Estimates, from a fitted model

For each compound: ML-estimated Debye characteristic temperature [K]; ML-estimated enthalpy of formation from the elements [eV/atom]; ML-estimated rigidity modulus [GPa]; ML-estimated bulk modulus [GPa]
As3 Ca1 Gd2 O5 S2, 290 -2.24 30.6 63
Al1 La1 Rh2 Ta3, 250 -0.49 55 147
Ce2Co3Si5, 440 -0.74 80 132
Ge6 Sc4 Zn5, 370 -0.55 54 89
Lu1 Si3, 410 -0.38 60 100
Ga1 Nb1, 390 -0.39 82 166
Cl1 Cr1 Se1, 250 -1.04 19.0 22.6
Ba1 Li6 Pr2 Sb6 Zn2, 260 -0.84 30.7 41.7
HfBe13, 860 -0.18 141 132
Mo4Ga20.2S0.8, 280 -0.18 50 87
Cu1 Ge1 Rh1, 330 -0.36 58 158
GaInPO4F, 330 -2.29 27.6 64
Bi1 Nd1 O1 S1 Te1, 200 -1.69 27.0 56
Na1 Sb2, 180 -0.26 10.7 23.4
Br1 Cl12 Cs1 Gd3 Li3, 210 -2.44 11.5 27.6
Ge1 Nb1 Ti2, 340 -0.51 64 142
Ce9 Ge1 Hf1 Ni9 Te13, 220 -1.11 30.5 64
Au2 Ho1 Sn1, 160 -0.72 23.2 104
Pt1 Sb1 Zr1, 240 -0.96 44.4 140
B2 Be1 Co3, 710 -0.34 141 257
Zr8P41, 420 -0.54 45.9 71
As2MgNi2, 300 -0.43 35.3 98
Nb0.2Hf0.8ReSi, 380 -0.74 130 224
Cu1 Mg2 O2 P2 Sr2, 380 -1.82 51 75
CaAs3Mn4, 290 -0.59 34.5 57
HoCr6Si6, 630 -0.39 117 151
Si4 Zr5 (#193), 460 -1.00 94 140
Ce3 Co4 In13, 230 -0.34 39.5 78
Ga0.16Re3Ge6.84, 430 -0.04 110 175
Hf0.9Ta0.1, 190 -0.05 44.0 105
Co1 F1 O4 P1 Tl1, 310 -2.02 29.3 63
Ir1 Sc1 Si1, 390 -1.16 97 180